Surrogate-model predictions

crystal	space group	system	functional	result
β-Si3N4	P63/m	S_N-Y_Si pair	ML-HSE06	reaction energy gain for S_N(-1) + Y_Si(-1) → S_N–Y_Si(-2) -0.07 eV
monoclinic hafnium dioxide	-	Ta incorporated on the Hf sublattice next to vanadium in an interstitial position	surrogate HSE	binding energy of the complex for (Ta_Hf–vanadium_i)[3+] formed from Ta_Hf[1+] + vanadium_i[2+] (isolated defects minus complex) -0.37 eV